# Machine-learning estimates for real and hypothetical materials

Compound; Symmetry; Functional; max. atomic-sphere spin moment ms [μ_B]
Sr3MgCr2O9; P-3m1; ML-r2SCAN+U; 1.02